Surrogate-model predictions (not first-principles results):

| Crystal | Space group | Method | Remark | Result |
|---|---|---|---|---|
| Se96In4 glass | - | ML-r²SCAN+rVV10 | a learned potential made the glass | mass density ρ_m 4.32 g cm⁻³ |
| B18HfRe6Ru4Ti | I-4, No. 82 | ML-PBEsol | - | incompressibility 326 GPa |